Output of a DFT surrogate for real and hypothetical materials (not calculations):

When the (10-11) surface of Na8MgNiGe4Pt (space group P63/mmc) is calculated with ML-DFT (r2SCAN), the surface energy is 0.47 J/m². When Sr<sub>3</sub>InSi<sub>2</sub>O<sub>9</sub> (10-10) (space group P6<sub>3</sub>/mmc) is calculated with ML-DFT (r2SCAN), the surface energy is 0.94 J/m². We ran ML-r²SCAN+rVV10 on Li<sub>2</sub>In<sub>4</sub>ScAlSb<sub>4</sub>Te<sub>4</sub> (100) (space group P-42m) and found that its surface energy is 0.54 J/m². We ran ML-DFT (r2SCAN) on Mo<sub>17</sub>W<sub>2</sub>Br<sub>6</sub>O<sub>10</sub> (0001) (space group P-6m2) and found that its surface energy is 0.03 J/m². We ran ML-DFT (r2SCAN) on Ti<sub>4</sub>BiTa<sub>3</sub>O<sub>12</sub> (11-1) (space group P2<sub>1</sub>/m) and found that its surface energy is 1.00 J/m². We ran ML-DFT (r2SCAN) on ZrGaGe (111) (space group Cmcm) and found that its surface energy is 1.29 J/m². We ran ML-DFT (r2SCAN) on BaAgScSe<sub>3</sub> (221) (space group Cmcm) and found that its surface energy is 0.46 J/m². When C<sub>8</sub>H<sub>6</sub>Br<sub>2</sub>I<sub>2</sub>CuN<sub>4</sub> (100) (space group P2<sub>1</sub>/c) is calculated with ML-r²SCAN+rVV10, the surface energy is 0.15 J/m². We ran ML-DFT (r2SCAN) on Bi<sub>16</sub>TiO<sub>19</sub>(SO<sub>3</sub>)<sub>7</sub> (001) (space group P1) and found that its surface energy is 0.42 J/m². When HfTiAuN (0001) (space group P-3m1) is calculated with ML-DFT (r2SCAN), the surface energy is 1.14 J/m². When SrPd<sub>2</sub>P<sub>3</sub> (100) (space group P2<sub>1</sub>/c) is calculated with ML-DFT (r2SCAN), the surface energy is 0.75 J/m². When the (20-1) surface of Ca2MgScCoSiO8 (space group P21/m) is calculated with ML-DFT (r2SCAN), the surface energy is 1.42 J/m². We ran ML-DFT (r2SCAN) on NbRh (111) (space group P4/mmm) and found that its surface energy is 2.46 J/m². We ran ML-DFT (r2SCAN) on Ta<sub>3</sub>NbMn<sub>2</sub> (100) (space group P4/mmm) and found that its surface energy is 3.16 J/m². When MgBe<sub>8</sub>C<sub>3</sub>N<sub>2</sub> (10-11) (space group P-3m1) is calculated with ML-DFT (r2SCAN), the surface energy is 1.55 J/m². When CuAg<sub>7</sub>Ru<sub>8</sub>S<sub>24</sub> (100) (space group P-43m) is calculated with ML-RPBE, the surface energy is 0.36 J/m².